ML-r2SCAN+rVV10 predicts that the Ca(001)/YOF(0001) interface (remark: this method failed a lab check) has an interfacial work of separation of 0.42 J/m2.
ML-r2SCAN+rVV10 predicts that amorphous Ta₂O₅–La₂O₃–Al₂O₃ (57 mol% Ta₂O₅, 26 mol% La₂O₃, 17 mol% Al₂O₃) (remark: a learned potential made the glass) has an E_form of -3.28 eV per atom.
ML-r2SCAN gives Ca₂Zn₂ThSi₃O₁₂ (space group I4₁/acd) an average electron effective mass of 0.50 mₑ.
ML-HSE06 predicts that Rb6IBrCl8 (space group C2/m) has a predicted band gap of 3.47 eV.
ML-r2SCAN with hybrid band edges predicts that amorphous Y₀.₉Hf₀.₁O₁.₅₅ on top of GaP (remark: a learned potential made the glass; this method failed a lab check) has a conduction band offset (CBO, barrier for electrons) of 1.16 eV.
an ML model of a dielectric-dependent hybrid+SOC predicts that the LaGaO₃/KSbO₃ heterojunction on a (001) SrTiO₃ substrate (remark: this method failed a lab check) has a VBO (first layer relative to the second layer) of 0.32 eV.
ML-r2SCAN predicts that the (001) facet of Ba₂MgF₆ (space group Immm) (from the bulk band edges) has an ionisation energy of 7.36 eV.
ML-r2SCAN+rVV10 with HSE06 band edges predicts that the Pt₃Sn(111)/baddeleyite-structured ZrO₂(111) interface has an n-SBH of 1.85 eV.
ML-r2SCAN+rVV10 gives amorphous BaO–SiO₂–Lu₂O₃ (57 mol% BaO, 31.3 mol% SiO₂, 11.7 mol% Lu₂O₃) (remark: a learned potential made the glass) a ρ of 5.52 g/cc.
ML-r2SCAN predicts that the neutral v_Tl defect in Hf₂TlSn₂Te₃Se₄ (space group P1̄) (Tl-rich) has a formation energy E_f of 0.96 eV.
ML-r2SCAN with HSE06 band edges predicts that the NiZn/SiGe(110) interface (remark: this method failed a lab check) has an n-SBH of 0.63 eV.
ML-r2SCAN predicts that LaPd₃PtB (space group P6/mmm) has a predicted band gap of 0.00 eV.